formula, symmetry, theory, ε_2 at 0.75 eV excluding the intraband (Drude) term
Sc₆GeP₂S₃, No. 12, ML-r²SCAN+rVV10, 3.19
Sc₄GeAs₃, No. 65, ML-r2SCAN meta-GGA, 19.0
La₇Ni₃B₈Ru₈Rh₈, No. 119, ML-r2SCAN meta-GGA, 48.0
In₂Zr₅Ge₅C, No. 14, ML-r2SCAN meta-GGA, 39.7
RhZr₃Sb, No. 221, ML-r2SCAN meta-GGA, 49.8
Mg₆Nb₂Zn₄₉Sb₆Pt₁₆, No. 164, ML-r2SCAN meta-GGA, 55
MgVAs6Pd10, P42/mcm, ML-r2SCAN meta-GGA, 55
Sr2NiSnAu2, Pmm2, ML-r2SCAN meta-GGA, 25.2
Au₁₀Ag₃Ti₂La, No. 164, ML-r2SCAN meta-GGA, 54
Au₇Pd₅Sr, No. 44, ML-r2SCAN meta-GGA, 46.2
V₄GeS₂Se, No. 10, ML-r2SCAN meta-GGA, 23.1
Pt₃Pd₃Zn₁₀Ca₄, No. 166, ML-r2SCAN meta-GGA, 65
Pt₃NiTi, No. 12, ML-r2SCAN meta-GGA, 58
In₃NiBa₃Ge₂, No. 189, ML-r2SCAN meta-GGA, 24.5
AuTa₄SiC₂, No. 156, ML-r2SCAN meta-GGA, 47.8
LaZnYSr, No. 99, ML-r2SCAN meta-GGA, 49.6
Ca3CoGa4, I4/mmm, ML-r2SCAN meta-GGA, 37.0
ZrTh₃Sb₂Bi₂, No. 156, ML-r2SCAN meta-GGA, 25.5
Ta2NbS6, C2/m, ML-r²SCAN+rVV10, 8.0
Al₃Pt₂V, No. 164, ML-r2SCAN meta-GGA, 28.9
La₂Pd₃SAl₄, No. 115, ML-r2SCAN meta-GGA, 47.2
ScY₃O₄, No. 65, ML-r2SCAN meta-GGA, 12.5
In2Ga5, C2/m, ML-r2SCAN meta-GGA, 105
Sr2Au4GeSb3, P-4m2, ML-r2SCAN meta-GGA, 36.3
ZnAg₅Sb, No. 123, ML-r2SCAN meta-GGA, 47.7
LaCa₄, No. 139, ML-r2SCAN meta-GGA, 43.6
ScGaTi6, P4/mmm, ML-r2SCAN meta-GGA, 56
GaFeMnV, No. 129, ML-r2SCAN meta-GGA, 34.3
Re₄PrSi₂, No. 65, ML-r²SCAN+rVV10, 22.7
Ni4PtN, C2/c, ML-r2SCAN meta-GGA, 71
Nb3Si16W3Au2, R-3, ML-r2SCAN meta-GGA, 18.1
GaV₁₆AlHf₄, No. 149, ML-r2SCAN meta-GGA, 64